Within ML-r²SCAN+rVV10 with HSE06 band edges, a Gd₃BiO₃(100) (C2/m)/BN(100) (F4̄3m) heterostructure (remark: 4f levels left out) is found to have a valence offset (film less substrate) of 3.45 eV.
Within ML-r²SCAN+rVV10 with HSE06 band edges, P-3m1 MgO2H2(0001) on Pnma SrY2O4(100) is found to have a valence offset (film less substrate) of -1.51 eV.
a ZnAl₂O₄(110) (Fd3̄m)/LiBr(110) (Fm3̄m) heterostructure was studied in ML-r²SCAN+rVV10 with HSE06 band edges, where its valence offset (film less substrate) equals -0.84 eV.
a CdSnAs₂(110) (I4̄2d)/Y₂MoO₆(110) (C2/c) heterostructure was studied in ML-r²SCAN+rVV10 with HSE06 band edges, where its valence offset (film less substrate) equals 2.55 eV.
Within ML-r²SCAN+rVV10 with HSE06 band edges, R-3c PrAlO3(11-20) on C2/m In2Si2O7(010) (remark: 4f levels left out) is found to have a valence offset (film less substrate) of 0.90 eV.
Within ML-r²SCAN+rVV10 with HSE06 band edges, a SnTe(100) (Fm3̄m)/Si(100) (Fd3̄m) heterostructure, fit 2 is found to have a valence offset (film less substrate) of 0.69 eV.
Fm-3m Ba2MgWO6(100) on F-43m BN(110) was studied in ML-r²SCAN+rVV10 with HSE06 band edges, where its valence offset (film less substrate) equals -0.45 eV.
a NdN(100) (Fm3̄m)/La₂TiO₅(001) (Pnma) heterostructure was studied in ML-r²SCAN+rVV10 with HSE06 band edges (remark: 4f levels left out), where its valence offset (film less substrate) equals 2.73 eV.
Within ML-r²SCAN+rVV10 with HSE06 band edges, C2/m Al2O3(100) on Fd-3m Si(100) is found to have a valence offset (film less substrate) of -3.86 eV.
a CaF₂(111) (Fm3̄m)/ThS₂(001) (Pnma) heterostructure was studied in ML-r²SCAN+rVV10 with HSE06 band edges, where its valence offset (film less substrate) equals -5.10 eV.
a SrTiO₃(110) (Pm3̄m)/Ge(100) (Fd3̄m) heterostructure was studied in ML-r²SCAN+rVV10 with HSE06 band edges, where its valence offset (film less substrate) equals -3.37 eV.
Within ML-r²SCAN+rVV10 with HSE06 band edges, a Mg₂Sn(110) (Fm3̄m)/BN(0001) (P6₃/mmc) heterostructure, fit 2 is found to have a valence offset (film less substrate) of 3.13 eV.
an AlInP₂(001) (P4̄m2) [zincblende (100)]/Bi₂Al₄O₉(010) (Pbam) heterostructure, fit 3 was studied in ML-r²SCAN+rVV10 with HSE06 band edges, where its valence offset (film less substrate) equals 2.15 eV.
Within ML-r²SCAN+rVV10 with HSE06 band edges, Fm-3m CaO(100) on Fm-3m PbSe(100) is found to have a valence offset (film less substrate) of -1.77 eV.
R-3m SrCN2(01-12) on I-42d ZnGeAs2(110) was studied in ML-r²SCAN+rVV10 with HSE06 band edges, where its valence offset (film less substrate) equals -2.47 eV.
Within ML-r²SCAN+rVV10 with HSE06 band edges, a CaAl₄O₇(110) (C2/c)/PbS(100) (Fm3̄m) heterostructure is found to have a valence offset (film less substrate) of -3.04 eV.